Estimates, from a fitted model

Columns: ML-estimated thermal conductivity [W m⁻¹ K⁻¹]; ML-estimated Debye characteristic temperature [kelvins]; ML-estimated formation enthalpy [eV/atom]; ML-estimated bulk modulus [gigapascals]; ML-estimated mean atomic volume [Å³ per atom]
Li₆CrCl₉ (lithium chromium chloride), 1.19 322 -1.91 29 18.88
Ge₃Mo₂Se₁₀, 2.87 209 -0.45 34 23.4
BrCl, 1.24 128 -0.12 7.5 30.6
Al₀.₃₇In₀.₆₃As (aluminum indium arsenide), 6.0 280 -0.40 66 25.7
Mg₂Ge₀.₈₉Si₀.₁₁ (Fm-3m), 4.14 489 -0.34 54 21.7
CsCd2I5, 0.352 99.7 -0.97 11 42.4
Ho₁.₉₉Ni₀.₀₁O₃ (holmium nickel oxide), 8.5 391 -3.91 150 14.80
Cs₆Co₂O₅ (cesium cobalt oxide), 0.79 152 -1.38 29 26.1
Zn-Cu-Bi compound ZnCuBi, 33.7 191 -0.02 65 20.1
Sr3As2S6, 1.12 254 -1.40 37 25.3
Na₂BiTmF₈ (sodium bismuth thulium fluoride), 1.18 316 -3.23 62 13.56
Na₃O₅Rb₂Sb, 1.33 323 -1.79 47 16.36
Rb2La2WCl12, 0.70 172 -2.16 20 28.3
AgO₂Sb, 1.34 208 -0.99 42 16.15
Mg₂Ge₀.₇₇Si₀.₂₃, 3.90 495 -0.34 54 21.6
FeIO, 4.35 211 -1.05 35 21.1
Ca4BeTe5, 1.80 225 -1.52 41 29.6
Bi₂Br₃I₆Rb₃, 0.234 117 -1.07 13 42.4
Ho₁.₉₇Co₀.₀₃O₃ (holmium cobalt oxide), 6.9 395 -3.89 150 14.71
Cu₃NbS₃.₇₂Se₀.₂₈, 3.25 289 -0.71 44 20.4
Rb₂ZrAg₂Te₄ (rubidium zirconium silver telluride), 0.435 139 -0.86 19 34.0
TlLiTe (thallium lithium telluride), 0.63 130 -0.64 22 27.5
Br₄Cs₂I₂Se, 0.421 115 -0.98 13 37.4
BiClO₆Sc₂Si, 2.14 402 -2.91 110 13.90